Surrogate-model predictions

ML-r2SCAN+rVV10 run on Aem2 Bi2TeO5(100) on Pnnm RuP2(010) finished: ideal work of separation = 0.72 J/m²
ML-r2SCAN+rVV10 run on I41/amd MoB(001) on P-3m1 SrMg2As2(0001) (remark: this method failed a lab check: work of separation) finished: ideal work of separation = 1.37 J/m²
ML-r2SCAN+rVV10 run on orthorhombic Hf₃AlN (001) covered by tetragonal V₃B₂ (201) finished: ideal work of separation = 3.98 J/m²
ML-r2SCAN+rVV10 run on RuAl(110) on Si-ended La2SiO5(010) (X1 oxyorthosilicate structure) (remark: this method failed a lab check: a work of adhesion's change between two substrates) finished: ideal work of separation = 1.04 J/m²
ML-r2SCAN+rVV10 run on cubic BP (111)B covered by trigonal SnSe₂ (0001) finished: ideal work of separation = 0.76 J/m²
ML-r2SCAN+rVV10 run on Pm-3m YZn(100) on Pnma BaH2(001) (remark: this method failed a lab check: work of separation) finished: ideal work of separation = 1.16 J/m²
ML-r2SCAN+rVV10 run on Rh(001) on Y2SiO5(001) (X2 oxyorthosilicate structure) (remark: this method failed a lab check: a work of adhesion's change between two substrates) finished: ideal work of separation = 1.3 J/m²
ML-r2SCAN+rVV10 run on K (110)/fluorite-structured ThO₂ (110) interface (remark: this method failed a lab check: a work of adhesion's change between two substrates) finished: ideal work of separation = 0.55 J/m²
ML-r2SCAN+rVV10 run on CrSi2-type NbGe₂ (0001) covered by tetragonal VNi₃ (112) finished: ideal work of separation = 4.42 J/m²
ML-r2SCAN+rVV10 run on monoclinic Ta₂O₅ (100) covered by α-Li₂O (111) finished: ideal work of separation = 1.07 J/m²
ML-r2SCAN+rVV10 run on rhombohedral KLaO₂ (0001) covered by orthorhombic La₃TaO₇ (110) finished: ideal work of separation = 0.52 J/m²
ML-r2SCAN+rVV10 run on hexagonal Dy (0001) covered by tetragonal WSi₂ (101) finished: ideal work of separation = 3.67 J/m²
ML-r2SCAN+rVV10 run on tetragonal MgH₂ (110) covered by tetragonal HgI₂ (001) finished: ideal work of separation = 0.18 J/m²
ML-r2SCAN+rVV10 run on cubic Li₂Te (111) covered by WC-type ZrTe (10-10) (remark: this method failed a lab check: work of separation) finished: ideal work of separation = 0.33 J/m²
ML-r2SCAN+rVV10 run on Fm-3m Pt(111) on P213 PtAl(100) finished: ideal work of separation = 3.76 J/m²
ML-r2SCAN+rVV10 run on trigonal AlPO₄ (0001) covered by rhombohedral Ti₂O₃ (0001) (remark: this method failed a lab check: work of separation) finished: ideal work of separation = 2.74 J/m²